Surrogate-model predictions

Calculations on Pd on Si's site next to Pt on Si's site in silicon with ML-HSE06 (remark: shallow levels aren't counted) yield a transition level above valence band (+1/0) of 0.27 eV.

With estimated HSE06, we obtain for vanadium in an interstitial position complexed with a Nb-on-Zr substitution in monoclinic zirconium oxide (remark: shallow levels aren't counted) a trap level Et − Ev (3+/2+) of 2.9 eV.

Calculations on Ba at a Hf site next to an extra, interstitial O atom in monoclinic HfO2 with ML-estimated HSE06 (remark: shallow levels aren't counted) yield a transition level above valence band (+1/0) of 0.84 eV.

Calculations on a nearest-neighbor pair of a manganese atom at an interstitial site and an arsenic atom occupying a nitrogen site in alpha-GaN with ML-HSE06 (remark: shallow levels aren't counted) yield a position of the +2/+1 level above the VBM of 1.63 eV.

Calculations on the 1NN complex of Ti substituting for Ga with the Ti_Ga substitutional defect in monoclinic Ga2O3 with ML-estimated HSE06 (remark: shallow levels aren't counted) yield a +1/0 thermodynamic level (from VBM) of 3.63 eV.

With ML-predicted HSE06, we obtain for the Au_Ge-Li_i complex in zinc-blende SiGe (F-43m) (an ordered alloy) (remark: shallow levels aren't counted) a thermodynamic charge transition level (+1/0) from the valence band of 0.05 eV.

Calculations on the Fe_Al substitutional defect as a nearest neighbour of Be at a site normally held by Al in α-Al2O3 (R-3c) with ML-predicted HSE06 (remark: shallow levels aren't counted) yield a transition level above valence band (0/-1) of 1.71 eV.

Calculations on As on Si's site next to Sr on Si's site in low quartz (SiO2) with ML-predicted HSE06 (remark: shallow levels aren't counted) yield a transition level above valence band (0/-1) of 2.41 eV.

Calculations on the C_Al-H_i complex in 2H-AlN with estimated HSE06 (remark: shallow levels aren't counted) yield a transition level above valence band (0/-2) of 4.67 eV.

Calculations on the P_Zn substitutional defect with Be at an interstitial site as its nearest neighbour in InGaZnO4 (P2/m) (an ordered alloy) with estimated HSE06 (remark: shallow levels aren't counted) yield a (+3/+1) level measured from the valence band maximum of 2.75 eV.

With ML-estimated HSE06, we obtain for the nearest-neighbour configuration of an extra Be atom between lattice sites and substitutional Ba on the Si site in beta-Si3N4 (remark: shallow levels aren't counted) a thermodynamic +2/+1 level above the valence band of 0.46 eV.

With ML-predicted HSE06, we obtain for the Cd_Be-Na_Be complex in wurtzite BeO (remark: shallow levels aren't counted) a ε(0/-1) − E_V of 2.09 eV.